Machine-learning estimates, not calculations

Task: estimate the ML-predicted HSE06 result for manganese on the gallium site next to scandium on the gallium site in cubic gallium antimonide.
Answer: E_bind (neutral pair from neutral constituents, energy cost of separating the pair) 0.06 eV

Q: What does estimated HSE06 give for a beryllium interstitial defect next to a gallium self-interstitial in hexagonal gallium(III) nitride (remark: shallow levels aren't counted)?
A: The charge-state transition level (3+/2+) referenced to the VBM is 2.51 eV.

Q: What does surrogate r²SCAN give for antimony hopping between interstitial positions in bixbyite scandia (Ia-3, cubic) (q=+5)?
A: The migration barrier is 2.4 eV.

Q: What does estimated HSE06 give for carbon on the nitrogen site next to scandium on the boron site in zinc blende boron nitride?
A: The E_bind (C_{N} (q = 0) + Sc_{B} (q = 0) -> (C_{N}–Sc_{B}) (q = 0), energy cost of separating the pair) is -0.01 eV.

Task: estimate the ML-predicted HSE06 result for boron on the carbon site next to fluorine on the carbon site in 4H-silicon carbide.
Answer: E_bind (B_{C} (q = -1) + F_{C} (q = +3) -> (B_{C}–F_{C}) (q = +2), energy cost of separating the pair) 1.59 eV

Q: What does ML-estimated HSE06 give for Fe on Si's site next to a vacancy of O in Si2N2O (Cmc21)?
A: The E_bind (E_F at the CBM, energy cost of separating the pair) is 0.23 eV.

Q: What does ML-predicted HSE06 give for a substitutional iodine atom next to a beryllium interstitial defect in diamond (carbon)?
A: The E_bind (E_F at the CBM, energy cost of separating the pair) is 1.87 eV.

Task: estimate the ML-HSE06 result for Mo on In's site next to interstitial Fe in bixbyite In2O3 (Ia-3).
Answer: E_bind (Mo_{In} (q = +1) + Fe_{i} (q = 0) -> (Mo_{In}–Fe_{i}) (q = +1), energy cost of separating the pair) 0.27 eV

Task: estimate the ML-HSE06 result for antisite zirconium on the hafnium sublattice next to a zirconium self-interstitial in monoclinic HZO (Pc, monoclinic) (atomically ordered alloy) (remark: shallow levels aren't counted).
Answer: charge-state transition level (1+/0) under the CBM 1.3 eV

Q: What does ML-predicted HSE06 give for chlorine on the oxygen site next to copper on the lanthanum site in hexagonal lanthana (P-3m1, trigonal) (remark: shallow levels aren't counted)?
A: The charge-state transition level (1+/0) referenced to the VBM is 1.43 eV.

Task: estimate the estimated HSE06 result for a substitutional oxygen atom next to a substitutional tin atom in germanium-I.
Answer: E_bind (O_{Ge} (q = +1) + Sn_{Ge} (q = 0) -> (O_{Ge}–Sn_{Ge}) (q = +1), energy cost of separating the pair) 0.59 eV

Task: estimate the ML-HSE06 result for Ag on Ga's site next to Li on Ga's site in zinc-blende GaAs (F-43m).
Answer: E_bind (Ag_{Ga} (q = 0) + Li_{Ga} (q = 0) -> (Ag_{Ga}–Li_{Ga}) (q = 0), energy cost of separating the pair) 0.53 eV